Estimated by a model fitted to DFT

ML-r²SCAN+rVV10 run on rhombohedral NdAlO₃ (101̄4)/ferroelectric orthorhombic ZrO₂ (100) interface finished: separation work = 2.45 J/m2
ML-r²SCAN+rVV10 run on CsCl-type TbZn (110)/trigonal Te (101̄0) interface (remark: this method failed a lab check: work of separation) finished: separation work = 2.25 J/m2
ML-r²SCAN+rVV10 run on antifluorite Rh₂P (110)/chalcopyrite MgGeP₂ (100) interface (remark: this method failed a lab check: work of separation) finished: separation work = 2.07 J/m2
ML-r²SCAN+rVV10 run on P21/m TaSe3(001) on Cmcm Al2TiO5(010) (remark: this method failed a lab check: work of separation) finished: separation work = 0.58 J/m2
ML-r²SCAN+rVV10 run on Li(110) on TaN(11−20) (ε-TaN structure) (remark: this method has passed no lab check, and failed one on pairs that react) finished: ideal work of separation (W_sep) = 2.15 J/m2
ML-r²SCAN+rVV10 run on TiSi₂ (111) [Fddd]/hexagonal Ru (101̄0) interface finished: separation work = 4.74 J/m2
ML-r²SCAN+rVV10 run on tetragonal Hf₅Te₄ (100)/rutile RuO₂ (100) interface finished: separation work = 2.77 J/m2
ML-r²SCAN+rVV10 run on Fe (110)/V-terminated aluminium diboride-structured VB₂ (0001) interface (remark: this method has passed no lab check, and failed one on pairs that react) finished: ideal work of separation (W_sep) = 5.61 J/m2
ML-r²SCAN+rVV10 run on orthorhombic ScGe (010)/orthorhombic RuB₂ (001) interface finished: separation work = 3.31 J/m2
ML-r²SCAN+rVV10 run on rhombohedral Bi (0001)/bcc V (110) interface finished: separation work = 1.54 J/m2
ML-r²SCAN+rVV10 run on hexagonal Ho (101̄0)/cubic TaN (100) interface finished: separation work = 2.78 J/m2
ML-r²SCAN+rVV10 run on cubic PtAl (111)/hexagonal GaS (0001) interface (remark: this method failed a lab check: work of separation) finished: separation work = 0.93 J/m2
ML-r²SCAN+rVV10 run on fcc Pt (100)/bcc Cr (100) interface finished: separation work = 4.99 J/m2
ML-r²SCAN+rVV10 run on Pnnm NiSb2(110) on P42/nmc Nb4O5(100) finished: separation work = 2.65 J/m2
ML-r²SCAN+rVV10 run on tetragonal TiGa₃ (001)/cubic YSb (100) interface finished: separation work = 1.55 J/m2
ML-r²SCAN+rVV10 run on monoclinic NbTe₂ (101̄)/rhombohedral Bi₂Se₃ (0001) interface (remark: this method failed a lab check: work of separation) finished: separation work = 0.2 J/m2